a-(Al2O3)0.642(Y2O3)0.189(Sc2O3)0.057(SiO2)0.113 / ML-DFT-HSE06 (remark: a learned potential made the glass) / predicted band gap including tail states: 5.4 eV
a-Si12Sb17Te60Se11 / ML-r2SCAN+D3 (remark: a learned potential made the glass) / predicted band gap Eg excluding band-tail states: 1.1 eV
a-Sb7Se93 / ML-DFT-HSE06 (remark: a learned potential made the glass) / predicted band gap Eg excluding band-tail states: 2.0 eV
a-Ge23Si9Sb7Se12S49 / ML-r2SCAN+D3 (remark: a learned potential made the glass) / predicted band gap Eg excluding band-tail states: 2.1 eV
a-(MgO)0.461(SiO2)0.337(Al2O3)0.124(TiO2)0.079 / ML-DFT-r2SCAN (remark: a learned potential made the glass) / predicted band gap including tail states: 3.5 eV
a-(Al2O3)0.331(Sc2O3)0.244(SiO2)0.425 / ML-DFT-HSE06 (remark: a learned potential made the glass) / predicted band gap including tail states: 5.5 eV
amorphous Sb79Sr16Mg5 oxide / ML-DFT-r2SCAN (remark: a learned potential made the glass) / predicted band gap including tail states: 2.6 eV
a-(SiO2)0.756(Ta2O5)0.111(TiO2)0.078(MgO)0.056 / ML-DFT-HSE06 (remark: a learned potential made the glass) / predicted band gap including tail states: 4.7 eV
a-Si0.48Ti0.47Y0.05O1.136N0.559 / ML-DFT-r2SCAN (remark: a learned potential made the glass) / predicted band gap including tail states: 2.0 eV
MgSiAlO$_x$ glass (Mg:Si:Al = 41:33:26) / ML-DFT-r2SCAN (remark: a learned potential made the glass) / predicted band gap including tail states: 4.1 eV
a-Ge22Te49Se29 / ML-r2SCAN+D3 (remark: a learned potential made the glass) / predicted band gap Eg excluding band-tail states: 1.1 eV
amorphous Ga47Al35Ta14Ti4 oxynitride with 36% N / ML-DFT-HSE06 (remark: a learned potential made the glass) / predicted band gap including tail states: 3.5 eV